compound	space group	method	remark	result
Fe₃Si (111) deposited on Bi₂Te₂Se (0001)	-	ML-r2SCAN+rVV10 with HSE06 band edges	this method failed a lab check	n-SBH -0.67 eV
monolayer ZrS2 on TaS2	-	ML-r2SCAN+rVV10 with HSE06 band edges	this method failed a lab check	n-SBH 1.03 eV
Ge₂ON₂ (100) covered by NaCl (100)	-	ML-r2SCAN+rVV10 with HSE06 band edges	-	VBO (film relative to the substrate) -0.08 eV
C₁₇H₁₅BrO	P2₁	ML-r2SCAN+rVV10	-	mh* 8.8 m0